Estimates, from a fitted model

# ML-estimated band gap E_g [electron-volts]; ML-estimated polycrystalline shear modulus [GPa]
AgMg2AlTe4: 2.45 15
bismuth indium selenide Bi$_{0.93}$In$_{1.07}$Se$_3$: 0.91 15
InSI$_{0.4}$F$_{0.6}$: 2.43 14
Co(NOS)2: 2.76 14
platinum strontium fluoride PtSrF$_6$: 3.41 13
P2 S6 Zn1: 2.68 9
Tl9Dy0.8Tm0.2Te6: 0.52 14
In9Ag3SnS16: 1.81 20
P1 Sb1 Se4: 1.63 11
RuH6In2: 2.57 27
cesium praseodymium mercury telluride CsPrHgTe$_3$ (#63): 1.69 12
BiSCl0.62I0.38: 1.70 14
Cl3 La3 O6 S1: 5.93 32
strontium cerium oxide SrCe$_2$O$_5$: 3.45 61
yttrium erbium nitride Y$_{0.94}$Er$_{0.06}$N: 1.78 120
sodium lanthanum selenide NaLaSe$_3$: 1.77 16
K1 O6 Ti2 Y1: 3.31 100
aluminum magnesium bromide AlMgBr$_4$ (#112): 5.05 8
Bi4Ti0.84Si2.16O12: 3.56 46
rubidium gadolinium vanadium oxide RbGdV$_4$O$_{12}$: 2.58 25
Ce2CuNiO6: 1.63 60
Mn2Ru1.4Fe0.6O7: 0.80 68
InBiS0.05Se2.95: 0.94 16
Fe3 I1 Te3: 0.71 14